{"formula": "Rb4La3CeO8", "sg": "R-3m", "xc": "ML-r2SCAN+U shifted to the HSE06 gap", "optical absorption edge at 1 μm⁻¹ (direct transitions only) [eV]": 3.39}
{"formula": "TiNbCrZn", "sg": "P4mm", "xc": "ML-r²SCAN", "hyperbolic window width [eV]": 0.000}
{"formula": "Sr2ZnPN", "sg": "P21/m", "xc": "ML-r²SCAN", "phonon free energy at 50 K [meV per atom]": 37.9}
{"formula": "(11-20) PbNiO2 surface", "sg": "R32", "xc": "ML-r2SCAN+U", "tensile surface stress τ averaged over in-plane directions [N/m]": 0.23}
{"formula": "Ti2Cr6Cu3N", "sg": "P4/m", "xc": "ML-r²SCAN", "absorptive part of the interband relative permittivity at 0.75 eV": 36.2}
{"formula": "Tl5GaO4", "sg": "C2/m", "xc": "ML-r2SCAN+SOC", "spin-splitting parameter α of the valence band [eV Å]": 0.0000}
{"formula": "AmMnO3", "sg": "Pmm2", "xc": "ML-r2SCAN+U", "phonon band center [cm^-1]": 300}
{"formula": "RhIr7", "sg": "Fm-3m", "xc": "ML-r²SCAN", "absorptive part of the interband relative permittivity at 0.75 eV": 45.3}